## Sr2LaBiO6 (space group P21)
ML-r2SCAN shifted to the HSE06 gap results
ideal solar cell efficiency η (thickness L = 0.5 μm, direct absorption): 0.3 %

## SnCoLi2O4 (space group C2, #5)
ML-r2SCAN+U shifted to the HSE06 gap results
ideal solar cell efficiency η (thickness L = 0.5 μm, direct absorption): 0.4 %

## Zr10Mn8RuO30 (space group P1, #1)
ML-r2SCAN+U shifted to the HSE06 gap results
ideal solar cell efficiency η (thickness L = 0.5 μm, direct absorption): 12.7 %

## BiSbTe3 (space group Pa-3)
ML-r2SCAN+rVV10 shifted to the HSE06 gap results
ideal solar cell efficiency η (thickness L = 0.5 μm, direct absorption): 19.6 %

## RbLuMnO3 (space group Cmcm)
ML-r2SCAN+U shifted to the HSE06 gap results
ideal solar cell efficiency η (thickness L = 0.5 μm, direct absorption): 2.0 %

## AgCoS2 (space group R-3m)
ML-r2SCAN+rVV10 shifted to the HSE06 gap results
ideal solar cell efficiency η (thickness L = 0.5 μm, direct absorption): 6.6 %

## CsSO2F (space group P21/m)
ML-r2SCAN shifted to the HSE06 gap results
ideal solar cell efficiency η (thickness L = 0.5 μm, direct absorption): 0.0 %

## In3LaS8 (space group I-42m)
ML-r2SCAN+rVV10 shifted to the HSE06 gap results
ideal solar cell efficiency η (thickness L = 0.5 μm, direct absorption): 11.1 %

## BP (space group Pa-3, #205)
ML-r2SCAN+rVV10 shifted to the HSE06 gap results
ideal solar cell efficiency η (thickness L = 0.5 μm, direct absorption): 2.5 %

## AlHSeS2 (space group Fddd, #70)
ML-r2SCAN+rVV10 shifted to the HSE06 gap results
ideal solar cell efficiency η (thickness L = 0.5 μm, direct absorption): 1.1 %

## CoHfSe3 (space group P1)
ML-r2SCAN+rVV10 shifted to the HSE06 gap results
ideal solar cell efficiency η (thickness L = 0.5 μm, direct absorption): 27.9 %

## Ti2PdSr4O10 (space group Cmce, #64)
ML-r2SCAN shifted to the HSE06 gap results
ideal solar cell efficiency η (thickness L = 0.5 μm, direct absorption): 1.7 %

## Cs2PO3F (space group Pnma, #62)
ML-r2SCAN shifted to the HSE06 gap results
ideal solar cell efficiency η (thickness L = 0.5 μm, direct absorption): 0.0 %

## SrLaAgTe3 (space group Pnma)
ML-r2SCAN+rVV10 shifted to the HSE06 gap results
ideal solar cell efficiency η (thickness L = 0.5 μm, direct absorption): 17.8 %

## TlLi2SbI6 (space group R-3, #148)
ML-r2SCAN shifted to the HSE06 gap+SOC results
ideal solar cell efficiency η (thickness L = 0.5 μm, direct absorption): 20.7 %

## GdTeO4Cl (space group P-1, #2)
ML-r2SCAN shifted to the HSE06 gap results
ideal solar cell efficiency η (thickness L = 0.5 μm, direct absorption): 0.0 %